Within ML-r²SCAN, Cu3Rh3Ga2 (Immm, No. 71) is found to have an interband imaginary permittivity ε″ at 5 eV of 6.93.